compound  symmetry  theory  remark  predicted smallest valence-to-conduction band separation at the same k-point [eV]
orthorhombic strontium lutetium oxide  Cmcm  ML-r2SCAN  -  3.55
monoclinic C14H12O6S3  C2/c  ML-HSE06  -  2.41
monoclinic RhAs8O18  C2/c  ML-HSE06  -  2.91
RbTlEr4Ta2Mo4O24  P-1  ML-PBE0  4f levels left out  5.05
trigonal CoNaIO6  P312  ML-r2SCAN  -  1.10
KNd6O4(BO3)3F2  C2/c  ML-r2SCAN  4f levels left out  5.17
monoclinic Cs2ZnC2O6  C2/m  ML-r2SCAN  -  4.17
monoclinic AlZnBaAgO4  Pc  ML-HSE06  -  3.24
triclinic Co5Fe3P6S24  P-1  ML-r2SCAN+U  -  0.89
tetragonal NbCu3Te3S  P41212  ML-HSE06  -  1.87
orthorhombic SnZr2S5  Pmmn  ML-HSE06  -  1.32
tetragonal HgZnSe4C4N4  I-4  ML-HSE06  -  3.58